Surrogate-model predictions

{"compound": "alpha-quartz SiO2", "space_group": "P3221", "system": "Sr occupying one Si site paired with a single Cu interstitial at nearest-neighbour distance", "method": "estimated HSE06", "remark": "shallow levels aren't counted", "ε(+2/+1) above the valence band maximum [eV]": 0.54}
{"compound": "4H-SiC", "system": "single Li interstitial with the P-on-C substitution as its nearest neighbour", "method": "ML-estimated HSE06", "remark": "shallow levels aren't counted", "energy of the +2/0 transition above the valence band top [eV]": 2.51}
{"compound": "wurtzite GaN", "space_group": "P63mc", "system": "nearest-neighbor pair of silicon substituting for nitrogen and a P_N substitution", "method": "surrogate HSE06", "remark": "shallow levels aren't counted", "thermodynamic +1/0 level above the valence band [eV]": 1.56}
{"compound": "silicon", "system": "nearest-neighbour configuration of the Ni interstitial and Pd substituting for Si", "method": "estimated HSE06", "remark": "shallow levels aren't counted", "ε(+1/0) − E_V [eV]": 0.27}